compound	space group	case	theory	remark	result
Fe3Sn2(0001) surface	R-3m, #166	-	ML-DFT (r2SCAN)	-	work function φ 4.7 eV
La2SiO5 (lanthanum oxyorthosilicate)	Pnma, #62	temperature: 300	ML-DFT (r2SCAN)	-	κL (avg., isotopically pure, 300 K, r2SCAN-BTE) 2.5 W m⁻¹ K⁻¹
amorphous 19.8Ta2O5-38.3ZrO2-25.1HfO2-16.8GeO2 (mol%)	-	-	ML-DFT (r2SCAN)	a learned potential made the glass	total dielectric constant (electronic + ionic) 18
GaSe(0001) [P63/mmc]/rhombohedral RbSmS2(0001) heterojunction	-	-	ML-r²SCAN+rVV10 with HSE06 band edges	4f levels left out	valence-band edge of the film above that of the substrate -1.4 eV
CaBi3O(PO4)3	P21/m, #11	-	ML-r²SCAN+U	without LO-TO splitting	highest phonon wavenumber at q = 0 (without LO–TO splitting) 1135 cm-1
BiP (bismuth phosphide)	Pbam, #55	-	ML-r²SCAN+rVV10	-	ΔEf 0.1 eV per atom
In3AlSb4(102) surface	I-42m, #121	-	ML-r²SCAN+rVV10	-	ionisation energy 4.9 eV
Pt(111) on top of lithium niobate-type LiTaO3(10−10)	-	-	ML-r²SCAN+rVV10 with HSE06 band edges	-	n-type SBH 2.3 eV